Properties predicted by machine learning for known or invented materials (not calculations)

Calculations on interstitial silver in orthorhombic AgO6ScSe2 in Pnma (in the growth that favours it most) with ML-r²SCAN with HSE06 band edges (remark: further charges may be stable) yield a formation energy with the Fermi level at midgap of 1.59 eV.
With ML-r2SCAN, we obtain for crystalline LaW deposited on a-HfO2, interfacial oxygen 7 nm⁻² (remark: a learned potential made the glass; this method failed a lab check) a Φm,eff of 3.27 eV.
Calculations on triclinic Co3(SeO3)3·H2O in P-1 with ML-r²SCAN+U yield a bulk elastic modulus of 45.6 GPa.
With ML-r²SCAN with hybrid band edges, we obtain for an InAlAs2 channel with an a-Zr0.8Ti0.2O1.9 dielectric (remark: a learned potential made the glass; this method failed a lab check) a conduction band offset of the insulator with respect to the semiconductor of 1.03 eV.